Calculated results with some random noise added

| crystal | space group | system | method | 3D migration barrier [eV] |
|---|---|---|---|---|
| GeO2 | P42/mnm | Cl migration by the vacancy mechanism, rutile, on O's site, paired with a vacancy of O, charge +1 | approximate HSE06 | 4.51 |